A fitted model's guesses

[an ML model of a dielectric-dependent hybrid with spin–orbit coupling] β-AlIn0.5Ga0.5O3/β-AlGaO3 heterojunction, coherently strained to (001)-oriented β-AlGaO3 (remark: this method failed a lab check): valence-band offset (β-AlIn0.5Ga0.5O3 minus β-AlGaO3) = 0.3 eV
[an ML model of a dielectric-dependent hybrid with spin–orbit coupling] β-Al0.75In0.25GaO3/β-AlGaO3 on β-Al0.25Ga1.75O3(−201) (remark: this method failed a lab check): valence-band offset (β-Al0.75In0.25GaO3 minus β-AlGaO3) = 0.3 eV
[an ML model of a dielectric-dependent hybrid with spin–orbit coupling] PbGeO3/LaScO3 heterojunction, coherently strained to (001)-oriented SrTiO3 (remark: this method failed a lab check): valence-band offset (PbGeO3 minus LaScO3) = 0.6 eV
[an ML model of a dielectric-dependent hybrid with spin–orbit coupling] PbSnO3/CaSnO3 heterojunction, coherently strained to (001)-oriented SrTiO3 (remark: this method failed a lab check): valence-band offset (PbSnO3 minus CaSnO3) = 1.3 eV
[an ML model of a dielectric-dependent hybrid with spin–orbit coupling] β-Ga2O3/β-(Al0.75Ga0.25)2O3 heterojunction, coherently strained to (−201)-oriented β-Ga2O3 (remark: this method failed a lab check): valence-band offset (β-Ga2O3 minus β-Al1.5Ga0.5O3) = 0.4 eV
[an ML model of a dielectric-dependent hybrid with spin–orbit coupling] LaGa0.25Sc0.75O3/SrSnO3 heterojunction, coherently strained to (001)-oriented SrSnO3 (remark: this method failed a lab check): valence-band offset (LaGa0.25Sc0.75O3 minus SrSnO3) = 0.7 eV
[an ML model of a dielectric-dependent hybrid with spin–orbit coupling] YScO3/Ba0.5Sr0.5Hf0.25Ti0.75O3 on SrTiO3(001) (remark: this method failed a lab check): valence-band offset (YScO3 minus Ba0.5Sr0.5Hf0.25Ti0.75O3) = -0.1 eV
[an ML model of a dielectric-dependent hybrid with spin–orbit coupling] KTaO3/BaSnO3 heterojunction, coherently strained to (001)-oriented NaSbO3 (remark: this method failed a lab check): valence-band offset (KTaO3 minus BaSnO3) = 0.2 eV
[an ML model of a dielectric-dependent hybrid with spin–orbit coupling] KTa0.5Nb0.5O3/SrZr0.75Sn0.25O3 on K0.5Ag0.5NbO3(001) (remark: this method failed a lab check): valence-band offset (KTa0.5Nb0.5O3 minus SrZr0.75Sn0.25O3) = 0.4 eV
[an ML model of a dielectric-dependent hybrid with spin–orbit coupling] SrSn0.5Ti0.5O3/KTa0.75Nb0.25O3 on BaSnO3(001) (remark: this method failed a lab check): valence-band offset (SrSn0.5Ti0.5O3 minus KTa0.75Nb0.25O3) = -0.3 eV
[an ML model of a dielectric-dependent hybrid with spin–orbit coupling] Ba0.5Ca0.5SnO3/Ba0.5Sr0.5HfO3 on LaAl0.75Sc0.25O3(001) (remark: this method failed a lab check): valence-band offset (Ba0.5Ca0.5SnO3 minus Ba0.5Sr0.5HfO3) = -0.4 eV
[an ML model of a dielectric-dependent hybrid with spin–orbit coupling] Ba0.5Sr0.5HfO3/CaZrO3 heterojunction, coherently strained to (001)-oriented Ba0.5Sr0.5HfO3 (remark: this method failed a lab check): valence-band offset (Ba0.5Sr0.5HfO3 minus CaZrO3) = 0.0 eV
[an ML model of a dielectric-dependent hybrid with spin–orbit coupling] SrHf0.5Ti0.5O3/Ba0.5Pb0.5Zr0.75Ti0.25O3 heterojunction, coherently strained to (001)-oriented Ba0.5Pb0.5Hf0.25Ti0.75O3 (remark: this method failed a lab check): valence-band offset (SrHf0.5Ti0.5O3 minus Ba0.5Pb0.5Zr0.75Ti0.25O3) = -0.8 eV
[an ML model of a dielectric-dependent hybrid with spin–orbit coupling] BaHf0.75Ti0.25O3/SrSnO3 on Ba0.5Pb0.5Hf0.5Ti0.5O3(001) (remark: this method failed a lab check): valence-band offset (BaHf0.75Ti0.25O3 minus SrSnO3) = 0.4 eV
[an ML model of a dielectric-dependent hybrid with spin–orbit coupling] Ba0.5Sr0.5TiO3/YSc0.5Lu0.5O3 heterojunction, coherently strained to (001)-oriented LaScO3 (remark: this method failed a lab check): valence-band offset (Ba0.5Sr0.5TiO3 minus YSc0.5Lu0.5O3) = 0.2 eV
[an ML model of a dielectric-dependent hybrid with spin–orbit coupling] Na0.5Ag0.5NbO3/YScO3 heterojunction, coherently strained to (001)-oriented KTaO3 (remark: this method failed a lab check): valence-band offset (Na0.5Ag0.5NbO3 minus YScO3) = 0.6 eV